Estimates, from a fitted model

# ML-estimated elastic constant C44 [GPa]; ML-estimated melting point [kelvins]; ML-estimated thermal conductivity [W/(cm K)]; ML-estimated modulus of rigidity [gigapascals]; ML-estimated hardness H [GPa]
CaCl2I3K3 = 5.9, 902, 0.009, 8.0, 0.326
Sb2Ti3 = 45.3, 1830, 0.033, 47.8, 5.1
BaBr2HNa = 13.9, 930, 0.010, 13.7, 0.78
SnZn2 = 28.1, 602, 0.51, 25.6, 2.41
Fe0.92Mn0.08 = 117, 1601, 0.39, 79, 3.21
Ti1.1Ga0.9 = 80, 1641, 0.10, 77, 7.3
cubic Cd2Si (Fm-3m) = 32.8, 859, 0.10, 32.8, 3.06
TmBr3 = 6.6, 1174, 0.013, 8.9, 0.67
Mn0.5Ga0.8Co5.82Mo0.88 = 129, 1450, 0.15, 93, 4.34
In0.98Hg0.02 = 6.6, 394, 0.63, 6.6, 0.258
AgI2Rb = 4.15, 685, 0.0033, 6.0, 0.280
O22P7Yb3 = 39.3, 1412, 0.043, 36.6, 7.6
Al0.5Sc0.5N = 138, 2411, 0.15, 109, 16.9
Ag3Y5 = 16.5, 1208, 0.041, 15.8, 1.75
cubic Yb0.8Ho0.2 (Fm-3m) = 21.3, 1089, 0.013, 11.9, 0.321
B2CCo2Yb = 74, 1797, 0.17, 83, 10.3
KCl0.11Br0.89 = 5.4, 966, 0.026, 7.9, 0.078
GdSb2Tm = 30.3, 2225, 0.09, 38.2, 2.86
CaSc2 = 23.9, 1268, 0.27, 19.7, 0.98
CdGa6Te10 = 20.5, 1076, 0.015, 17.5, 2.36
Mn3Ga2Ge4O14 = 69, 1574, 0.037, 67, 9.7
HoInO3 = 70, 2361, 0.10, 65, 8.7
CrNbV = 51, 1982, 0.33, 60, 6.1
cubic MoNbTa (Im-3m) = 53, 2598, 0.61, 67, 3.81
Ta0.86W0.14 = 83, 3009, 0.43, 79, 2.79
GeInLu = 36.1, 1338, 0.18, 35.1, 2.45
PbMg0.62Nb0.38O3 = 66, 1500, 0.015, 59, 5.7
Si0.6C0.4O0.927 = 38.3, 1272, 0.15, 43.3, 12.7
AsF9I3Na3 = 5.3, 509, 0.0076, 7.7, 1.01
Si0.8La0.2Ag = 56, 1405, 0.23, 49.5, 4.46
Fe0.46Ni0.54 = 119, 1655, 1.2, 76, 1.63
SrBr2F4 = 10.5, 585, 0.009, 11.4, 1.07